Learned estimates of DFT results for real and hypothetical materials

Crystal, Method, Remark, Density [g/cm³]
amorphous 73.9Al₂O₃–26.1GeO₂ (mol%), ML-r2SCAN+rVV10, a learned potential made the glass, 3.5
amorphous Al59Ti16Zr15Sr10 oxide, ML-r2SCAN+rVV10, a learned potential made the glass, 3.8
amorphous Ti43In24Zr17Hf16 oxide, ML-r2SCAN+rVV10, a learned potential made the glass, 5.9
amorphous La72Nb28 oxide, ML-r2SCAN+rVV10, a learned potential made the glass, 5.9
amorphous Sb₁₅P₈₅, ML-r2SCAN+rVV10, a learned potential made the glass, 3.4
Co₄₄B₂₉Cr₂₁In₆ glass, ML-r2SCAN, a learned potential made the glass, 7.5
amorphous Si60Ge14Te26, ML-r2SCAN+rVV10, a learned potential made the glass, 4.0
amorphous 62HfO₂–28SiO₂–10GeO₂ (mol%), ML-r2SCAN+rVV10, a learned potential made the glass, 6.8
Ni₆₃P₁₇Co₂₀ glass, ML-r2SCAN, a learned potential made the glass, 8.3
amorphous 65.8SnO₂–20.8In₂O₃–13.4Ta₂O₅ (mol%), ML-r2SCAN+rVV10, a learned potential made the glass, 7.0
amorphous La53Ta25Nb22 oxide, ML-r2SCAN+rVV10, a learned potential made the glass, 6.4
amorphous Hf₀.₇₉Zr₀.₂₁O₁.₁₉₅N₀.₅₃₇, ML-r2SCAN+rVV10, a learned potential made the glass, 9.0
amorphous Al57Si34Y9 oxide, ML-r2SCAN+rVV10, a learned potential made the glass, 3.0
amorphous Sb₃₉S₄₃Te₁₈, ML-r2SCAN+rVV10, a learned potential made the glass, 4.7
amorphous Zr₀.₇₉La₀.₂₁O₀.₇₄N₀.₇₇, ML-r2SCAN+rVV10, a learned potential made the glass, 5.7
amorphous 36.8In₂O₃–23.2Ga₂O₃–40ZnO (mol%), ML-r2SCAN+rVV10, a learned potential made the glass, 6.2